Estimates for ideal, clean interfaces

surrogate r2SCAN+rVV10 run on I4/mmm Gd2BiO2(103) on P-3m1 MgBe2N2(0001) (remark: this method failed a lab check: work of separation) finished: work of separation = 0.8 J/m²
surrogate r2SCAN+rVV10 run on Fm-3m PrH2(110) on Fd-3m MgAl2O4(110) (remark: this method failed a lab check: work of separation) finished: work of separation = 1.4 J/m²
surrogate r2SCAN+rVV10 run on NaTaO3(120) with an Ag(001) overlayer (remark: this method failed a lab check: a work of adhesion's change between two substrates) finished: work of separation = 0.5 J/m²
surrogate r2SCAN+rVV10 run on film of LaRu2(110) on TiAl3(112) finished: work of separation = 3.6 J/m²
surrogate r2SCAN+rVV10 run on film of NiAs(10-10) on Li3P(0001) (remark: this method failed a lab check: work of separation) finished: work of separation = 1 J/m²
surrogate r2SCAN+rVV10 run on film of PdCoO2(0001) on Si2N2O(100) (remark: this method failed a lab check: work of separation) finished: work of separation = 3 J/m²
surrogate r2SCAN+rVV10 run on film of Re(10-11) on trigonal SiO2(10-10) (remark: this method failed a lab check: work of separation) finished: work of separation = 2.8 J/m²
surrogate r2SCAN+rVV10 run on Zr-terminated SrZrO3(010) with a Ce(001) overlayer (remark: this method failed a lab check: a work of adhesion's change between two substrates) finished: work of separation = 1.8 J/m²
surrogate r2SCAN+rVV10 run on film of Mo(110) on AlO2H(100) (remark: this method failed a lab check: work of separation) finished: work of separation = 0.7 J/m²
surrogate r2SCAN+rVV10 run on film of Pt3Si(11-1) on Sn(100) finished: work of separation = 2.5 J/m²
surrogate r2SCAN+rVV10 run on film of TaRu(101) on AgGaS2(110) (remark: this method failed a lab check: work of separation) finished: work of separation = 2.4 J/m²
surrogate r2SCAN+rVV10 run on film of hexagonal La(0001) on MnAl(001) finished: work of separation = 2.6 J/m²
surrogate r2SCAN+rVV10 run on P4/mmm SrNb4O6(001) on R-3m Ba3V2O8(0001) (remark: this method failed a lab check: work of separation) finished: work of separation = 0.8 J/m²
surrogate r2SCAN+rVV10 run on Ta-terminated Ta2AlC(0001) with an Os(0001) overlayer (remark: this method has passed no lab check, and failed one on pairs that react) finished: work of separation = 6.1 J/m²
surrogate r2SCAN+rVV10 run on film of Sr3Sn2O7(100) on Cu3TaTe4(100) finished: work of separation = 0.8 J/m²
surrogate r2SCAN+rVV10 run on film of LaGa2(0001) on Cu(100) finished: work of separation = 2.8 J/m²